non-crystalline lanthanum zirconium oxynitride (Zr/(La+Zr) = 0.15, N/(N+O) = 0.52) was studied in ML-DFT (r2SCAN) (remark: a learned potential made the glass), where its static relative permittivity εr equals 28.5. Within ML-DFT (r2SCAN), amorphous Al85Ti15 oxide (remark: a learned potential made the glass) is found to have a static relative permittivity εr of 10.7. Within ML-DFT (r2SCAN), non-crystalline zirconium strontium scandium oxynitride (Sr/(Zr+Sr+Sc) = 0.18, Sc/(Zr+Sr+Sc) = 0.06, N/(N+O) = 0.46) (remark: a learned potential made the glass) is found to have a static relative permittivity εr of 24.3. Within ML-DFT (r2SCAN), non-crystalline In0.36Ge0.35Sn0.29O1.82 (remark: a learned potential made the glass) is found to have a static relative permittivity εr of 13.0. Within ML-DFT (r2SCAN), non-crystalline Sn0.4Ga0.32In0.28Ox (remark: a learned potential made the glass) is found to have a static relative permittivity εr of 14.3. Within ML-DFT (r2SCAN), non-crystalline hafnium oxynitride (N/(N+O) = 0.54) (remark: a learned potential made the glass) is found to have a static relative permittivity εr of 25.5. amorphous Hf65Ti22Al13 oxide was studied in ML-DFT (r2SCAN) (remark: a learned potential made the glass), where its static relative permittivity εr equals 19.6. non-crystalline Ge0.09As0.16Se0.75 was studied in ML-DFT (r2SCAN) (remark: a learned potential made the glass), where its static relative permittivity εr equals 9.0. Within ML-DFT (r2SCAN), non-crystalline Hf0.44Ta0.24Al0.18Zr0.14O2.03 (remark: a learned potential made the glass) is found to have a static relative permittivity εr of 17.9. non-crystalline titanium aluminum oxynitride (Al/(Ti+Al) = 0.46, N/(N+O) = 0.43) was studied in ML-DFT (r2SCAN) (remark: a learned potential made the glass), where its static relative permittivity εr equals 21.3. Within ML-DFT (r2SCAN), non-crystalline Al0.23Sb0.15Te0.62 (remark: a learned potential made the glass) is found to have a static relative permittivity εr of 20.4. non-crystalline titanium boron zirconium calcium oxynitride (B/(Ti+B+Zr+Ca) = 0.33, Zr/(Ti+B+Zr+Ca) = 0.18, Ca/(Ti+B+Zr+Ca) = 0.12, N/(N+O) = 0.3) was studied in ML-DFT (r2SCAN) (remark: a learned potential made the glass), where its static relative permittivity εr equals 18.5. non-crystalline Hf0.71N0.18H0.11 (density 2.346 g/cm³) was studied in ML-DFT (r2SCAN) (remark: a learned potential made the glass), where its static relative permittivity εr equals 16.8. Within ML-DFT (r2SCAN), non-crystalline Nb0.17As0.12Se0.71 (remark: a learned potential made the glass) is found to have a static relative permittivity εr of 12.7. Within ML-DFT (r2SCAN), non-crystalline Ge0.76Al0.13Hf0.11O1.94 (remark: a learned potential made the glass) is found to have a static relative permittivity εr of 7.35. Within ML-DFT (r2SCAN), non-crystalline As0.15Te0.2Se0.65 (remark: a learned potential made the glass) is found to have a static relative permittivity εr of 15.1. amorphous silicon tantalum hafnium oxide (Ta/(Si+Ta+Hf) = 0.08, Hf/(Si+Ta+Hf) = 0.06) was studied in ML-DFT (r2SCAN) (remark: a learned potential made the glass), where its static relative permittivity εr equals 4.71. non-crystalline La0.5Hf0.3Si0.2O1.75 was studied in ML-DFT (r2SCAN) (remark: a learned potential made the glass), where its static relative permittivity εr equals 18.8. Within ML-DFT (r2SCAN), amorphous Zn60Ge17W14Sn9 oxide (remark: a learned potential made the glass) is found to have a static relative permittivity εr of 12.7. Within ML-DFT (r2SCAN), amorphous Ta49La26Hf15Nb10 oxide (remark: a learned potential made the glass) is found to have a static relative permittivity εr of 20.2. Within ML-DFT (r2SCAN), amorphous Ca64Ta29Si7 oxynitride with 50% N (remark: a learned potential made the glass) is found to have a static relative permittivity εr of 15.6. non-crystalline silicon scandium oxynitride (Sc/(Si+Sc) = 0.47, N/(N+O) = 0.65) was studied in ML-DFT (r2SCAN) (remark: a learned potential made the glass), where its static relative permittivity εr equals 14.6. Within ML-DFT (r2SCAN), non-crystalline Si0.72Ge0.24La0.04O1.98 (remark: a learned potential made the glass) is found to have a static relative permittivity εr of 4.78. Within ML-DFT (r2SCAN), non-crystalline Si0.65Hf0.35O2 (remark: a learned potential made the glass) is found to have a static relative permittivity εr of 6.93.